Output of a DFT surrogate (not calculations)

hexagonal BeO(10-10)/α-Li2O(111); ML-r2SCAN+rVV10 with HSE06 band edges; hole barrier from BeO into Li2O: -2.08 eV
Fm-3m KBr(110) on Fm-3m MgO(100); ML-r2SCAN+rVV10 with HSE06 band edges; hole barrier from KBr into MgO: -0.47 eV
cubic GaP(111)B/tetragonal K2HgO2(001); ML-r2SCAN+rVV10 with HSE06 band edges; hole barrier from GaP into K2HgO2: 2.33 eV
cubic CdTe(111)B/hexagonal CuAlO2(11-20); ML-r2SCAN+rVV10 with HSE06 band edges; hole barrier from CdTe into CuAlO2: 0.57 eV
tetragonal SnF4(001)/cubic CsF(100); ML-r2SCAN+rVV10 with HSE06 band edges; hole barrier from SnF4 into CsF: -4.29 eV
I4/mmm RbAgO(110) on Pnma Sb2S3(100); ML-r2SCAN+rVV10 with HSE06 band edges; hole barrier from RbAgO into Sb2S3: 0.26 eV
tetragonal MgSiAs2(101)/cubic ZnS(110); ML-r2SCAN+rVV10 with HSE06 band edges; hole barrier from MgSiAs2 into ZnS: 1.33 eV
rhombohedral CdCl2(0001)/tetragonal BaTiO3(110), coincidence cell 2; ML-r2SCAN+rVV10 with HSE06 band edges; hole barrier from CdCl2 into BaTiO3: -2.08 eV
tetragonal MgH2(100)/cubic Rb2TeCl6(111), coincidence cell 3; ML-r2SCAN+rVV10 with HSE06 band edges; hole barrier from MgH2 into Rb2TeCl6: 0.16 eV
cubic LiCl(100)/rhombohedral CdCN2(11-20); ML-r2SCAN+rVV10 with HSE06 band edges; hole barrier from LiCl into CdCN2: -1.85 eV
hexagonal CaP(10-10)/TiO2(100) (P4_2/mnm); ML-r2SCAN+rVV10 with HSE06 band edges; hole barrier from CaP into TiO2: 2.72 eV
orthorhombic GeS(001)/tetragonal AlGaAs2(001) [zincblende (100)]; ML-r2SCAN+rVV10 with HSE06 band edges; hole barrier from GeS into AlGaAs2: -0.29 eV
cubic GaN(110)/orthorhombic CaTiO3(010); ML-r2SCAN+rVV10 with HSE06 band edges; hole barrier from GaN into CaTiO3: 1.36 eV
Cmc21 Bi2GeO5(100) on P2/c GdTaO4(001); ML-r2SCAN+rVV10 with HSE06 band edges (remark: 4f levels left out); hole barrier from Bi2GeO5 into GdTaO4: 0.17 eV
orthorhombic YF3(101)/tetragonal WO3(001); ML-r2SCAN+rVV10 with HSE06 band edges; hole barrier from YF3 into WO3: -1.93 eV
tetragonal SnO2(110)/cubic ZrO2(110); ML-r2SCAN+rVV10 with HSE06 band edges; hole barrier from SnO2 into ZrO2: -0.41 eV